Provenance: each value below was estimated by a machine-learned model emulating the named method, and none was calculated or measured. Some random noise has been added.

Q: What is the ML-estimated HSE06 defect-defect binding energy for one Na atom in an interstitial position and C at an interstitial site side by side in Ga2O3 (remark: all defects neutral)? A: 1.75 eV.
Evaluating the complex binding energy (sum of the two neutral formation energies minus that of the neutral pair) for a complex of one Na atom in an interstitial position and S occupying one O site at nearest-neighbour separation in rhombohedral LaAlO3 with ML-estimated HSE06 gives -0.05 eV.
With exchange and correlation described by ML-estimated HSE06, the neutral-pair binding energy for a pair of adjacent defects in AlAs (F-43m) comprising the Ge-on-Al substitution and Au at an interstitial site is about 1.0 eV.
The pairwise binding energy for an interstitial Mn atom as a nearest neighbour of the V_Cu defect in cuprite Cu2O (remark: all defects neutral), according to ML-estimated HSE06, is about 3.5 eV.
As for the Cr adatom as a nearest neighbour of one La atom in place of a host Mo atom in monolayer MoS2, the defect binding energy (pair and separate parts all uncharged, positive means bound) with ML-estimated HSE06 comes out at 2.7 eV.
